At the ML-r2SCAN+rVV10 level, CuEr₈Te₄Se₃ (R3̄m, #166) shows an ε2 at 0.5 eV excluding the intraband (Drude) term of 49.
At the ML-r2SCAN level, HfFe₈B₃Ru₂₄ (I4/mmm, #139) shows an ε2 at 0.5 eV excluding the intraband (Drude) term of 171.
At the ML-r2SCAN level, AuZrLa (I4mm, #107) shows an ε2 at 0.5 eV excluding the intraband (Drude) term of 56.
At the ML-r2SCAN level, Ga₄AgMg (P2₁/m, #11) shows an ε2 at 0.5 eV excluding the intraband (Drude) term of 156.
According to ML-r2SCAN, PtNi₄Co₅ (P1, #1) has an ε2 at 0.5 eV excluding the intraband (Drude) term of 94.
According to ML-r2SCAN, VTi₈O₄ (P4̄m2, #115) has an ε2 at 0.5 eV excluding the intraband (Drude) term of 66.
At the ML-r2SCAN level, BeHoGe (P6₃/mmc, #194) shows an ε2 at 0.5 eV excluding the intraband (Drude) term of 6.
At the ML-r2SCAN level, Zn₂CuPdLa (P4/nmm, #129) shows an ε2 at 0.5 eV excluding the intraband (Drude) term of 97.
At the ML-r2SCAN level, Ag₄Mg₃ (R3̄, #148) shows an ε2 at 0.5 eV excluding the intraband (Drude) term of 61.
According to ML-r2SCAN, Nb4MgHfC2 (P-6m2) has an ε2 at 0.5 eV excluding the intraband (Drude) term of 58.
According to ML-r2SCAN, Tb6RuS4 (Cmcm) has an ε2 at 0.5 eV excluding the intraband (Drude) term of 56.
At the ML-r2SCAN level, NbMnRhZn (F-43m) shows an ε2 at 0.5 eV excluding the intraband (Drude) term of 50.
At the ML-r2SCAN level, Zr₄CLi₂N (P3̄m1, #164) shows an ε2 at 0.5 eV excluding the intraband (Drude) term of 35.
At the ML-r2SCAN level, Y3IrC4 (Immm) shows an ε2 at 0.5 eV excluding the intraband (Drude) term of 14.
According to ML-r2SCAN, SiGe₂Pd₃Pt₁₈ (P4/mmm, #123) has an ε2 at 0.5 eV excluding the intraband (Drude) term of 127.
At the ML-r2SCAN level, Ga₂Au₂Pu (P3̄m1, #164) shows an ε2 at 0.5 eV excluding the intraband (Drude) term of 71.